Surrogate-model predictions

Within ML-HSE06, a complex of Ag replacing a Si atom and S on the Si site in diamond cubic Si (remark: shallow levels aren't counted) is found to have a 0/-1 thermodynamic level (from VBM) of 0.94 eV.